Surrogate-model predictions

At the surrogate HSE06 hybrid DFT level, a vacancy adjacent to iron in an interstitial position (V_Si–Fe_i) in diamond cubic Si shows a binding energy E_b (positive if bound) for neutral pair from neutral constituents of 2.13 eV.

At the surrogate HSE06 hybrid DFT level, lanthanum replacing aluminum adjacent to copper in an interstitial position (La_Al–Cu_i) in alpha-Al2O3 shows a binding energy E_b (positive if bound) for (La_Al-Cu_i)••• from La_Al× + Cu_i••• of 0.5 eV.

According to ML-predicted HSE06 hybrid DFT, indium replacing zirconium adjacent to sodium replacing zirconium (In_Zr–Na_Zr) in monoclinic ZrO2 [P21/c] has a binding energy E_b (positive if bound) for neutral pair from neutral constituents of 1.4 eV.

According to ML-estimated HSE06 hybrid DFT, interstitial Co next to interstitial N in monoclinic HfO2 [P21/c] has a binding energy E_b (positive if bound) for (Co_i-N_i)′′′′ from Co_i′ + N_i′′′ of 0.11 eV.

At the ML-estimated HSE06 hybrid DFT level, calcium replacing silicon adjacent to iron in an interstitial position (Ca_Si–Fe_i) in Si2N2O [Cmc21] shows a binding energy E_b (positive if bound) for neutral pair from neutral constituents of 4.13 eV.

According to ML-HSE06 hybrid DFT, the oxygen vacancy adjacent to fluorine in an interstitial position (V_O–F_i) in wurtzite ZnO has a binding energy E_b (positive if bound) for n-type limit, E_F = E_c of 0.65 eV.

At the ML-HSE06 hybrid DFT level, carbon replacing gallium adjacent to chromium in an interstitial position (C_Ga–Cr_i) in wurtzite GaN [P63mc] shows a binding energy E_b (positive if bound) for (C_Ga-Cr_i)× from C_Ga• + Cr_i× + e⁻ of 2.43 eV.

According to ML-HSE06 hybrid DFT, aluminum replacing gallium adjacent to aluminum replacing gallium (Al_Ga–Al_Ga) in zinc blende GaP [F-43m] has a binding energy E_b (positive if bound) for n-type limit, E_F = E_c of -0.01 eV.

According to ML-predicted HSE06 hybrid DFT, beryllium replacing lanthanum adjacent to indium replacing aluminum (Be_La–In_Al) in rhombohedral LaAlO3 has a binding energy E_b (positive if bound) for (Be_La-In_Al)••• from Be_La•• + In_Al• of 0.45 eV.

At the surrogate HSE06 hybrid DFT level, beryllium replacing tin adjacent to germanium replacing tin (Be_Sn–Ge_Sn) in rutile SnO2 [P42/mnm] shows a binding energy E_b (positive if bound) for p-type limit, E_F = E_v of 0.38 eV.

According to estimated HSE06 hybrid DFT, gallium replacing silicon adjacent to chromium in an interstitial position (Ga_Si–Cr_i) in 4H-SiC has a binding energy E_b (positive if bound) for (Ga_Si-Cr_i)′ from Ga_Si′ + Cr_i× of 0.21 eV.

At the estimated HSE06 hybrid DFT level, tellurium replacing oxygen adjacent to a native oxygen interstitial (Te_O–O_i) in beta-Ga2O3 [C2/m] shows a binding energy E_b (positive if bound) for (Te_O-O_i)•••• from Te_O••• + O_i• of 1.36 eV.